Rough figures, taken from calculations and perturbed at random

* monoclinic hafnium oxide [P2_1/c], complex formed by a substitutional scandium impurity at the hafnium site and a substitutional scandium impurity at the hafnium site: approximate DFT-HSE06 (remark: the host may rearrange around Sc_Hf–Sc_Hf(+2); the host may rearrange around Sc_Hf–Sc_Hf(+1)) ε(2+/+) − E_v 0.41 eV